Machine-learning estimates, not calculations

surrogate HSE06 predicts that the Al_Hf-Lu_Hf associate in ferroelectric orthorhombic HfO₂ has a binding energy (positive if they attract) (Al_Hf(+1) + Lu_Hf(0) → Al_Hf–Lu_Hf(+1)) of 1.28 eV.